NiAs3O8 in P1 by ML-r2SCAN+U shifted to the HSE06 gap => E_onset (direct absorption, α = 1/μm) 3.6 eV
CoCrRb2S2Se2 in P-1 by ML-r2SCAN+rVV10 shifted to the HSE06 gap => E_onset (direct absorption, α = 1/μm) 1.5 eV
BaSr2GaP3 in Pnma by ML-r2SCAN shifted to the HSE06 gap => E_onset (direct absorption, α = 1/μm) 1.5 eV
Ac2BiK3Se6 in P-1 by ML-r2SCAN+rVV10 shifted to the HSE06 gap => E_onset (direct absorption, α = 1/μm) 3.4 eV
CoGe2Rb7Se9U in P-1 by ML-r2SCAN+rVV10 shifted to the HSE06 gap => E_onset (direct absorption, α = 1/μm) 2.5 eV
AlO3Ta in Pnma by ML-r2SCAN+U shifted to the HSE06 gap => E_onset (direct absorption, α = 1/μm) 1.8 eV
AlCr8Ga7O48Sc16 in C2/c by ML-r2SCAN+U shifted to the HSE06 gap => E_onset (direct absorption, α = 1/μm) 4.8 eV
Cl5InPb2 in P21/c by ML-r2SCAN+rVV10 shifted to the HSE06 gap => E_onset (direct absorption, α = 1/μm) 3.7 eV
Ba2Cs3PaS6 in C2/m by ML-r2SCAN+rVV10 shifted to the HSE06 gap => E_onset (direct absorption, α = 1/μm) 3.5 eV
Ba3P14 in P21/c by ML-r2SCAN shifted to the HSE06 gap => E_onset (direct absorption, α = 1/μm) 2.6 eV
AuBa2ClO2 in R-3m by ML-r2SCAN+rVV10 shifted to the HSE06 gap => E_onset (direct absorption, α = 1/μm) 4.1 eV
MgNiO12SnTi4Zn in P1 by ML-r2SCAN+U shifted to the HSE06 gap => E_onset (direct absorption, α = 1/μm) 2.9 eV
Cr8Ge3O18Sn in P21 by ML-r2SCAN+U shifted to the HSE06 gap => E_onset (direct absorption, α = 1/μm) 2.5 eV
LaO9P3 in P212121 by ML-r2SCAN shifted to the HSE06 gap => E_onset (direct absorption, α = 1/μm) 7.6 eV
CsCd5NiRh2F22 in Imm2 by ML-r2SCAN shifted to the HSE06 gap => E_onset (direct absorption, α = 1/μm) 1.7 eV
MgO3Se in P21/c by ML-r2SCAN shifted to the HSE06 gap => E_onset (direct absorption, α = 1/μm) 6.1 eV
Ca2CdLaP3 in P63/mmc by ML-r2SCAN shifted to the HSE06 gap => E_onset (direct absorption, α = 1/μm) 1.7 eV
Mg15O18V2 in Amm2 by ML-r2SCAN+U shifted to the HSE06 gap => E_onset (direct absorption, α = 1/μm) 3.6 eV
F7Hg2Rb3 in I4/mmm by ML-r2SCAN shifted to the HSE06 gap with spin–orbit coupling => E_onset (direct absorption, α = 1/μm) 4.7 eV
ordered CaS0.25Se0.75 in P2/c by ML-r2SCAN+rVV10 shifted to the HSE06 gap => E_onset (direct absorption, α = 1/μm) 3.9 eV
Ba17N18Zr5 in Pmn21 by ML-r2SCAN shifted to the HSE06 gap => E_onset (direct absorption, α = 1/μm) 2.3 eV
HfO7Ta2 in C2/m by ML-r2SCAN shifted to the HSE06 gap => E_onset (direct absorption, α = 1/μm) 5.0 eV
Cl6CsOs in R-3m by ML-r2SCAN+rVV10 shifted to the HSE06 gap => E_onset (direct absorption, α = 1/μm) 2.3 eV
O8P2SZn2 in C2/c by ML-r2SCAN+U shifted to the HSE06 gap => E_onset (direct absorption, α = 1/μm) 6.3 eV
AgBi3O2(PO4)2 in P1 by ML-r2SCAN shifted to the HSE06 gap with spin–orbit coupling => E_onset (direct absorption, α = 1/μm) 3.4 eV
Ba4BrCl2Sb3Sr2 in P4/mmm by ML-r2SCAN+rVV10 shifted to the HSE06 gap => E_onset (direct absorption, α = 1/μm) 1.3 eV
Ce2Cs3LiSe6 in P41212 by ML-r2SCAN+rVV10 shifted to the HSE06 gap => E_onset (direct absorption, α = 1/μm) 1.9 eV
AgBr5U in C2/c by ML-r2SCAN+U shifted to the HSE06 gap => E_onset (direct absorption, α = 1/μm) 2.9 eV
Ag2CsF6KNa2 in P21 by ML-r2SCAN shifted to the HSE06 gap => E_onset (direct absorption, α = 1/μm) 4.6 eV
CaSSeSr in R3m by ML-r2SCAN+rVV10 shifted to the HSE06 gap => E_onset (direct absorption, α = 1/μm) 3.8 eV
As14FeO25 in C2/c by ML-r2SCAN+U shifted to the HSE06 gap => E_onset (direct absorption, α = 1/μm) 3.8 eV
ClCs2HSe in P4/nmm by ML-r2SCAN+rVV10 shifted to the HSE06 gap => E_onset (direct absorption, α = 1/μm) 4.4 eV